At the ML-r2SCAN+rVV10 level, amorphous Ga$_{2}$O$_{3}$/ZnO-doped In$_{2}$O$_{3}$ (17.5 mol% Ga$_{2}$O$_{3}$ and 5.8 mol% ZnO) (remark: a learned potential made the glass) shows a density of 6.62 g/cm³. At the ML-DFT-r2SCAN level, amorphous Zr$_{71}$B$_{29}$ (at.%) (remark: a learned potential made the glass) shows a density of 6.20 g/cm³. According to ML-DFT-r2SCAN, amorphous Fe80P14Si6 (remark: a learned potential made the glass) has a density of 7.10 g/cm³. At the ML-r2SCAN+rVV10 level, amorphous Hf60Nb40 oxide (remark: a learned potential made the glass) shows a density of 7.23 g/cm³. According to ML-r2SCAN+rVV10, amorphous Hf$_{13}$As$_{13}$Sb$_{9}$S$_{65}$ (at.%) (remark: a learned potential made the glass) has a density of 4.08 g/cm³. According to ML-r2SCAN+rVV10, amorphous SiO$_{2}$–Al$_{2}$O$_{3}$–B$_{2}$O$_{3}$–Na$_{2}$O (74.2 mol% SiO$_{2}$, 10.7 mol% Al$_{2}$O$_{3}$, 9.4 mol% B$_{2}$O$_{3}$, 5.7 mol% Na$_{2}$O) (remark: a learned potential made the glass) has a density of 2.25 g/cm³. According to ML-r2SCAN+rVV10, amorphous ZnO–Ga$_{2}$O$_{3}$–SnO$_{2}$–In$_{2}$O$_{3}$ (77.1 mol% ZnO, 6.7 mol% Ga$_{2}$O$_{3}$, 11.2 mol% SnO$_{2}$, 5 mol% In$_{2}$O$_{3}$) (remark: a learned potential made the glass) has a density of 5.84 g/cm³. According to ML-r2SCAN+rVV10, amorphous Si35Hf34Ba23Y8 oxynitride with 42% N (remark: a learned potential made the glass) has a density of 5.99 g/cm³. According to ML-r2SCAN+rVV10, amorphous B$_{0.66}$Si$_{0.34}$O$_{0.65}$N$_{0.68}$ (remark: a learned potential made the glass) has a density of 2.21 g/cm³. According to ML-r2SCAN+rVV10, amorphous Sb64Li23P13 oxide (remark: a learned potential made the glass) has a density of 4.88 g/cm³. According to ML-r2SCAN+rVV10, amorphous ZnO-In$_{2}$O$_{3}$-SnO$_{2}$ (molar ratio 55.7:26.6:17.7) (remark: a learned potential made the glass) has a density of 6.41 g/cm³. According to ML-DFT-r2SCAN, amorphous Cr71Nb29 (remark: a learned potential made the glass) has a density of 7.29 g/cm³. At the ML-r2SCAN+rVV10 level, amorphous B$_{2}$O$_{3}$–SiO$_{2}$–MgO–TiO$_{2}$ (42.9 mol% B$_{2}$O$_{3}$, 35.7 mol% SiO$_{2}$, 14.3 mol% MgO, 7.1 mol% TiO$_{2}$) (remark: a learned potential made the glass) shows a density of 2.16 g/cm³. According to ML-r2SCAN+rVV10, amorphous B78La22 oxynitride with 32% N (remark: a learned potential made the glass) has a density of 3.54 g/cm³. At the ML-r2SCAN+rVV10 level, amorphous Al60Hf16La16Nb8 oxide (remark: a learned potential made the glass) shows a density of 5.14 g/cm³. At the ML-r2SCAN+rVV10 level, amorphous La$_{2}$O$_{3}$–BaO (69.5 mol% La$_{2}$O$_{3}$, 30.5 mol% BaO) (remark: a learned potential made the glass) shows a density of 5.96 g/cm³.